Machine-learning estimates, not calculations

According to ML-estimated r2SCAN+rVV10, HfMo₂(110) on YH₂(110) has a work per unit area to separate the interface into two free surfaces of 2.92 J m-2. According to ML-estimated r2SCAN+rVV10, ZrTe(10-11) on YPd₃(111) has a work per unit area to separate the interface into two free surfaces of 2.73 J m-2. At the ML-estimated r2SCAN+rVV10 level, HoTl(100) on hexagonal La(0001) shows a work per unit area to separate the interface into two free surfaces of 2.2 J m-2. According to ML-estimated r2SCAN+rVV10, cubic La(111) on ZrSe₃(001) (remark: this method failed a lab check: work of separation) has a work per unit area to separate the interface into two free surfaces of 2.1 J m-2. At the ML-estimated r2SCAN+rVV10 level, TaAs(001) on WSi₂(001) shows a work per unit area to separate the interface into two free surfaces of 4.58 J m-2. According to ML-estimated r2SCAN+rVV10, R-3m Y2C(0001) on Pnma ZrPtGe(101) has a work per unit area to separate the interface into two free surfaces of 2.96 J m-2. According to ML-estimated r2SCAN+rVV10, Pm-3m VRh3(110) on Pn-3m Ag2O(110) (remark: this method failed a lab check: work of separation) has a work per unit area to separate the interface into two free surfaces of 4.11 J m-2. According to ML-estimated r2SCAN+rVV10, Ga₂AsP(100) [zincblende (110)] on ZnO(11-20) has a work per unit area to separate the interface into two free surfaces of 1.21 J m-2. According to ML-estimated r2SCAN+rVV10, Pd(110) on Co₂MnSi(211) has a work per unit area to separate the interface into two free surfaces of 4.65 J m-2. At the ML-estimated r2SCAN+rVV10 level, Fe(110) on OsO₂(101) (remark: this method has passed no lab check, and failed one on pairs that react) shows a reversible work per unit area to separate the interface into two free surfaces of 3.88 J m-2. According to ML-estimated r2SCAN+rVV10, Cu₂ZnGeTe₄(001) on AgLaOS(001) has a work per unit area to separate the interface into two free surfaces of 1.37 J m-2. At the ML-estimated r2SCAN+rVV10 level, PaIr₃(110) on HfGe₂(010) shows a work per unit area to separate the interface into two free surfaces of 4.14 J m-2. According to ML-estimated r2SCAN+rVV10, CuAu(101) on TiGe₂(010) has a work per unit area to separate the interface into two free surfaces of 2.29 J m-2. At the ML-estimated r2SCAN+rVV10 level, cubic C(100) on Li₂Se(111) shows a work per unit area to separate the interface into two free surfaces of 0.72 J m-2. According to ML-estimated r2SCAN+rVV10, Pd₃B(001) on YNiSb(110) (remark: this method failed a lab check: work of separation) has a work per unit area to separate the interface into two free surfaces of 2.62 J m-2. According to ML-estimated r2SCAN+rVV10, Be(10-11) on CaAg(001) has a work per unit area to separate the interface into two free surfaces of 2 J m-2. According to ML-estimated r2SCAN+rVV10, P63/m Nb3Te4(10-10) on F-43m SiC(110) (remark: this method failed a lab check: work of separation) has a work per unit area to separate the interface into two free surfaces of 1.41 J m-2. According to ML-estimated r2SCAN+rVV10, Re(0001) on Zr(10-11) has a work per unit area to separate the interface into two free surfaces of 4.61 J m-2. At the ML-estimated r2SCAN+rVV10 level, TaSi₂(0001) on RuAl₂(001) (remark: this method failed a lab check: work of separation) shows a work per unit area to separate the interface into two free surfaces of 4.43 J m-2. According to ML-estimated r2SCAN+rVV10, YCuS₂(100) on cubic C(111) has a work per unit area to separate the interface into two free surfaces of 1.99 J m-2. According to ML-estimated r2SCAN+rVV10, YGe(010) on Sn(110) has a work per unit area to separate the interface into two free surfaces of 1.66 J m-2. According to ML-estimated r2SCAN+rVV10, Ag(110) on V₃Ge(110) has a work per unit area to separate the interface into two free surfaces of 3.04 J m-2. According to ML-estimated r2SCAN+rVV10, Pm-3m LiTl(111) on Pm-3m ThRh3(100) has a work per unit area to separate the interface into two free surfaces of 3.1 J m-2. According to ML-estimated r2SCAN+rVV10, Na(110) on B-ended Mo₂B(001) (remark: this method has passed no lab check, and failed one on pairs that react) has a reversible work per unit area to separate the interface into two free surfaces of 1.63 J m-2. According to ML-estimated r2SCAN+rVV10, BaZrN₂(001) on Pb₂ZrTiO₆(110) [perovskite (100)] has a work per unit area to separate the interface into two free surfaces of 2.86 J m-2. At the ML-estimated r2SCAN+rVV10 level, CuAu(110) on Sr₂Sn(001) (remark: this method failed a lab check: work of separation) shows a work per unit area to separate the interface into two free surfaces of 1.85 J m-2. At the ML-estimated r2SCAN+rVV10 level, ZrSe₂(0001) on BaS(100) shows a work per unit area to separate the interface into two free surfaces of 0.4 J m-2. At the ML-estimated r2SCAN+rVV10 level, ZrW₂(111) on NaI(100) (remark: this method failed a lab check: work of separation) shows a work per unit area to separate the interface into two free surfaces of 0.84 J m-2. According to ML-estimated r2SCAN+rVV10, Pmmn RuB2(100) on P63mc CdS(10-10) (remark: this method failed a lab check: work of separation) has a work per unit area to separate the interface into two free surfaces of 1.42 J m-2. According to ML-estimated r2SCAN+rVV10, Co₂FeGa(100) on La₂O₂S(01-11) (remark: this method failed a lab check: work of separation) has a work per unit area to separate the interface into two free surfaces of 1.52 J m-2. At the ML-estimated r2SCAN+rVV10 level, P4mm PbTiO3(100) on I-42d CuInSe2(110) shows a work per unit area to separate the interface into two free surfaces of 0.71 J m-2. At the ML-estimated r2SCAN+rVV10 level, Ra(110) on Ni₃B(010) shows a work per unit area to separate the interface into two free surfaces of 2.36 J m-2.